A fitted model's guesses for known or invented materials:

Task: estimate the ML-r2SCAN+rVV10 result for NiWO4 (010)/ZrSe2 (0001) (remark: this method failed a lab check).
Answer: W_sep 0.38 J/m^2